Estimated by a model fitted to DFT

θ-Al2O3, complex of magnesium at an aluminum site and interstitial carbon; surrogate HSE06 (remark: shallow levels aren't counted); +1/0 level, VBM-referenced: 2.31 eV
monoclinic HfO2, Mn_Hf-V_Hf complex; ML-predicted HSE06 (remark: shallow levels aren't counted); -3/-4 ionization level above the VBM: 2.38 eV
InP [F-43m], Ru(i)(+2), zinc-blende; ML-estimated r2SCAN; energy barrier for diffusion (excluding formation): 1.36 eV
zinc-blende GaAs, complex of tin substituting for gallium and a lithium atom at an interstitial site; surrogate HSE06; defect-pair binding energy for Sn_Ga(+1) + Li_i(+1) + 2 e⁻ → Sn_Ga–Li_i(0): -0.05 eV